Machine-learning estimates, not calculations

1. 4H-carborundum, magnesium on the carbon site adjacent to phosphorus on the carbon site (MgC–PC): ML-HSE06 (remark: shallow levels aren't counted) acceptor ionization energy (−/0) 1.67 eV